Neither calculated nor measured, every value below is a machine-learned model's estimate of what the named method would find. Some random noise has been added.

Method: ML-estimated r2SCAN; property: separation energy per unit area (after relaxation, impurity kept on the side that minimizes the energy); structure: a film of Na(110) on litharge-type SnO(001) with Si at an areal density of 7.8 nm^-2 at the interface (remark: not checked against measurements); value: 0.0 J/m2.
As for an interface holding B at a dose of 4.8e14 cm^-2 between Os(0001) and Ni2Si(210) (Co2Si structure) (remark: this method has passed no lab check, and failed one on pairs that react), the work of separation (relaxed separated slabs minus the joined interface, per unit area, with the impurity on its preferred side) with ML-estimated r2SCAN+rVV10 comes out at 4.23 J/m2.
Within ML-estimated r2SCAN, the work of separation (relaxed separated slabs minus the joined interface, per unit area, with the impurity on its preferred side) for Zn(0001) deposited over 6.5 atoms/nm² of Cr on rutile-type TiO2(110) (remark: not checked against measurements) comes to about 1.55 J/m².
Modelling the CoAl(110)/baddeleyite-type ZrO2(-111) interface after the addition of 9.8e14 H atoms per square centimetre (remark: this method failed a lab check: a work of adhesion's change between two substrates) with ML-estimated r2SCAN+rVV10, one finds that the relaxed work of separation is 0.70 J/m².
With ML-estimated r2SCAN+rVV10, the relaxed separation work for Mo(110) on Fe2P-type Pd2Si(10-11) with S at a coverage of 0.25 ML trapped beneath the film (remark: this method has passed no lab check, and failed one on pairs that react) is about 1.85 J/m2.
We report the ML-estimated r2SCAN relaxed work of separation for the Bi(0001)/Sc2O3(110) (bixbyite structure) boundary decorated with F at an areal density of 5.9 nm^-2 (remark: not checked against measurements) as about 0.9 J/m2.
ML-estimated r2SCAN+rVV10 | a film of W(110) on Ta-ended TaN(10-12) (tungsten carbide structure) with 5.8 atoms/nm² of S at the interface (remark: this method has passed no lab check, and failed one on pairs that react) | interfacial work of separation (both surfaces relaxed, impurity retained by the one that binds it more strongly) | 3.3 J/m²
With exchange and correlation described by ML-estimated r2SCAN, the impurity-modified work of separation for a film of Pb(001) on N-ended antiperovskite-type Ti3AlN(001) with C at a coverage of 1.36 ML at the interface (remark: not checked against measurements) is 0.77 J/m2.
ML-estimated r2SCAN+rVV10 predicts the relaxed film-substrate work of separation for the Tl(0001)-on-Si2N2O(110) (sinoite structure) interface carrying B impurities at 5.9e14 cm⁻² (remark: this method failed its lab check) to be 1.10 J/m².
The table lists the ML-estimated r2SCAN+rVV10 separation energy per unit area (after relaxation, impurity kept on the side that minimizes the energy) for a film of Pb(001) on NiSi(011) (MnP structure) with 1.31 ML of Mn at the interface (remark: this method has passed no lab check, and failed one on pairs that react) as about 2.17 J/m2.
The ML-estimated r2SCAN data give the relaxed separation energy per unit area for Os(0001) on Pd2Si(11-21) (Fe2P structure) with a sheet density of 5.6e14 N atoms per cm² between them (remark: not checked against measurements) as 1.80 J/m².
For the Mo(110)/B-ended TiB2(0001) (aluminium diboride structure) junction incorporating 5.5 atoms of H per square nanometre (remark: not checked against measurements), the ML-estimated r2SCAN work of separation is 4.5 J/m2.
With exchange and correlation described by ML-estimated r2SCAN+rVV10, the relaxed separation energy per unit area for the Ni(001)/fluorite-type CaF2(111) stack with 0.60 ML of C between the layers (remark: this method failed a lab check: a work of adhesion's change between two substrates) is about 0.6 J/m2.
Applied to the Tl(0001)/B-ended CuAl2-type W2B(001) stack with 0.25 ML of C between the layers (remark: this method has passed no lab check, and failed one on pairs that react), ML-estimated r2SCAN+rVV10 gives the relaxed separation work as 1.3 J/m².
The relaxed separation work obtained with ML-estimated r2SCAN for a layer of CuAu(101) on a substrate of rock salt-type LiF(001) with 2.5e14 atoms/cm² of O sandwiched between them (remark: not checked against measurements) is 0.3 J/m2.
The ML-estimated r2SCAN+rVV10 relaxed work of separation (cost per unit area of detaching the film, with the impurity on the more favourable face) for W(110) on PtSi(111) (MnP structure) with H at 11.3 atoms per nm² trapped beneath the film (remark: this method has passed no lab check, and failed one on pairs that react) is 2.13 J/m2.
